Machine-learning estimates for known or invented materials (not calculations)

crystal & theory & remark & W$_{sep}$ [J/m^2] \\
\hline
VGa$_4$O$_4$F(H$_2$O)$_2$ bilayer & ML-r2SCAN+rVV10 & this method failed a lab check & 0.574 \\
bilayer Zn2Al2S5 & ML-r2SCAN+rVV10 & this method failed a lab check & 0.412 \\
ScCuTi$_2$Se$_6$ bilayer & ML-r2SCAN+rVV10 & this method failed a lab check & 0.334 \\
CoAl$_2$Se$_6$ bilayer & ML-r2SCAN+rVV10 & this method failed a lab check & 0.354 \\
Ca(OH)$_2$ bilayer & ML-r2SCAN+rVV10 & this method failed a lab check & 0.461 \\
Sr$_3$Fe$_2$O$_5$Cl$_2$ bilayer & ML-r2SCAN+rVV10 & this method failed a lab check & 0.346 \\
bilayer TiTaTe4 & ML-r2SCAN+rVV10 & this method failed a lab check & 0.362 \\
Te$_2$CsS$_4$ bilayer & ML-r2SCAN+rVV10 & this method failed a lab check & 0.320 \\
TaCoTe$_3$ bilayer & ML-r2SCAN+rVV10 & this method failed a lab check & 0.339 \\
CaSb$_2$F$_{12}$ bilayer & ML-r2SCAN+rVV10 & this method failed a lab check & 0.252 \\
Nb$_2$CuSe$_4$ bilayer & ML-r2SCAN+rVV10 & this method failed a lab check & 0.402 \\
Nb$_2$MnS$_6$ bilayer & ML-r2SCAN+rVV10 & this method failed a lab check & 0.343 \\
SP bilayer & ML-r2SCAN+rVV10 & this method failed a lab check & 0.247 \\
MnCl$_2$O$_6$ bilayer & ML-r2SCAN+rVV10 & this method failed a lab check & 0.267 \\
V$_2$Cl bilayer & ML-r2SCAN+rVV10 & this method failed a lab check & 0.364 \\
GeAsSe bilayer & ML-r2SCAN+rVV10 & this method failed a lab check & 0.272 \\
Ta$_4$Co$_2$ISe$_{12}$ bilayer & ML-r2SCAN+rVV10 & this method failed a lab check & 0.331 \\
bilayer Bi2Te3 & ML-r2SCAN+rVV10 & this method failed a lab check & 0.301 \\
SnF$_4$ bilayer & ML-r2SCAN+rVV10 & this method failed a lab check & 0.472 \\
V$_3$SBr$_7$ bilayer & ML-r2SCAN+rVV10 & this method failed a lab check & 0.224 \\
TaFeTe$_3$ bilayer & ML-r2SCAN+rVV10 & this method failed a lab check & 0.334 \\
NbTe$_2$I$_2$ bilayer & ML-r2SCAN+rVV10 & this method failed a lab check & 0.238 \\
LiBiO$_2$ bilayer & ML-r2SCAN+rVV10 & this method failed a lab check & 0.352 \\
ZrSe bilayer & ML-r2SCAN+rVV10 & this method failed a lab check & 0.483 \\
Ca$_2$BiS$_2$ bilayer & ML-r2SCAN+rVV10 & this method failed a lab check & 0.352 \\
Ti$_2$CuTe$_4$ bilayer & ML-r2SCAN+rVV10 & this method failed a lab check & 0.370 \\
As$_2$SbO$_5$(OH) bilayer & ML-r2SCAN+rVV10 & this method failed a lab check & 0.275 \\
Ta$_2$PdSe$_7$ bilayer & ML-r2SCAN+rVV10 & this method failed a lab check & 0.339 \\
MoAg$_2$Se$_4$ bilayer & ML-r2SCAN+rVV10 & this method failed a lab check & 0.290 \\
Ca$_3$Cu$_2$O$_4$Br$_2$ bilayer & ML-r2SCAN+rVV10 & this method failed a lab check & 0.301 \\
bilayer Nb2NS2 & ML-r2SCAN+rVV10 & this method failed a lab check & 0.369 \\
CrPS$_4$ bilayer & ML-r2SCAN+rVV10 & this method failed a lab check & 0.254 \\